# Machine-learning estimates for possibly hypothetical materials (not first-principles results)

[ML-r²SCAN+rVV10 with HSE06 band edges] SrCaY2Ag2S6 (space group Pnma, No. 62), Ag antisite on the Sr site (remark: further charges may be stable): (0/−1) level relative to the valence band maximum = 0.21 eV
[ML-r²SCAN with HSE06 band edges] Li2Zr2Rh2TlBi (space group I-42d, No. 122), Tl vacancy (remark: further charges may be stable): (0/−1) level relative to the valence band maximum = 0.21 eV
[ML-HSE06] Au2(SeO3)2(SeO4) (space group Cmc2_1, No. 36), Sr on the Au site (remark: further charges may be stable): (0/−1) level relative to the valence band maximum = 1.11 eV
[ML-DD-RSH-CAM] Al3VZn2N6 (space group P-1, No. 2), vanadium antisite on the Zn site (remark: further charges may be stable): (0/−1) level relative to the valence band maximum = 3.17 eV
[ML-DD-RSH-CAM] In2GaF5 (space group C2/c, No. 15), Mg on the Ga site (remark: further charges may be stable): (0/−1) level relative to the valence band maximum = 1.19 eV
[ML-HSE06] Mn2HfSe4 (space group C2/c, No. 15), Se vacancy (remark: further charges may be stable): (0/−1) level relative to the valence band maximum = 1.51 eV
[ML-r²SCAN with HSE06 band edges] Cu6Zn3Sn3Se4S8 (space group Cm, No. 8), As on the Se site (remark: further charges may be stable): (0/−1) level relative to the valence band maximum = 0.24 eV
[ML-r²SCAN with HSE06 band edges] FeSbSe (space group P2_1/c, No. 14), N on the Se site (remark: further charges may be stable): (0/−1) level relative to the valence band maximum = 0.87 eV
[ML-r²SCAN with HSE06 band edges] silver chromate (space group I4_1/a, No. 88), O vacancy (remark: further charges may be stable): (0/−1) level relative to the valence band maximum = 1.73 eV
[ML-r²SCAN+rVV10 with HSE06 band edges] Al2SiTe (space group I-42d), F on Te's site (remark: further charges may be stable): (0/−1) level relative to the valence band maximum = 1.07 eV
[ML-r²SCAN+rVV10 with HSE06 band edges] Tl2SiS3 (space group P-1, No. 2), N on the S site (remark: further charges may be stable): (0/−1) level relative to the valence band maximum = 0.51 eV
[ML-DD-RSH-CAM] YMo2SbO9 (space group C2/c, No. 15), O vacancy (remark: further charges may be stable): (0/−1) level relative to the valence band maximum = 4.76 eV